Learned estimates of DFT results for real and hypothetical materials (not simulated directly).

With ML-HSE, we obtain for AgInSnSe4 (I-4) an estimated lowest direct bandgap including spin-orbit interaction of 1.51 eV. Calculations on Cs6IF2Cl3 (C2/m, #12) with ML-r²SCAN+rVV10 yield an estimated lowest direct bandgap including spin-orbit interaction of 4.29 eV. With ML-r²SCAN, we obtain for SrSn(PO4)2 (C2/c, #15) an estimated lowest direct bandgap including spin-orbit interaction of 4.84 eV. With ML-r²SCAN+rVV10, we obtain for NiHgCl6 (C2/m, #12) an estimated lowest direct bandgap including spin-orbit interaction of 0.79 eV. With ML-HSE, we obtain for C3H9Li2NO7S (P-1) an estimated lowest direct bandgap including spin-orbit interaction of 7.12 eV. Calculations on Mn2HfS6 (P-3m1, #164) with ML-r²SCAN+rVV10 yield an estimated lowest direct bandgap including spin-orbit interaction of 0.59 eV. With ML-HSE, we obtain for Na2CdTe2 (Ibam, #72) an estimated lowest direct bandgap including spin-orbit interaction of 2.10 eV. With ML-HSE, we obtain for Rb6SBr4 (P4/mnc, #128) an estimated lowest direct bandgap including spin-orbit interaction of 2.68 eV.